Estimated by a model fitted to DFT

tetragonal AlInP2(100) [zincblende (110)]/ilmenite-type CaSnO3(10-14) interface | ML-predicted r2SCAN+rVV10 | interface separation energy: 1.94 J/m²
P63/mmc Ti2InN(0001) on P2/c Lu2WO6(101) | ML-predicted r2SCAN+rVV10 (remark: this method failed a lab check: work of separation) | interface separation energy: 3.35 J/m²
rhombohedral LiPb(10-11)/loellingite FeAs2(010) interface | ML-predicted r2SCAN+rVV10 (remark: this method failed a lab check: work of separation) | interface separation energy: 1.18 J/m²
orthorhombic Sb2Se3(101)/orthorhombic Sr2Nb2O7(010) interface | ML-predicted r2SCAN+rVV10 | interface separation energy: 0.22 J/m²
Fm-3m TiN(100) on I4/mmm SrGa4(112) | ML-predicted r2SCAN+rVV10 | interface separation energy: 1.21 J/m²
cubic VH2(111)/tetragonal NbAs(101) interface | ML-predicted r2SCAN+rVV10 | interface separation energy: 2.29 J/m²
cubic TiRu(100)/bcc Ta(110) interface | ML-predicted r2SCAN+rVV10 | interface separation energy: 5.26 J/m²
film of Zr(0001) on PtCoO2(01−12) (delafossite structure) | ML-predicted r2SCAN+rVV10 (remark: this method has passed no lab check, and failed one on pairs that react) | work of interfacial separation per unit area: 4.43 J/m²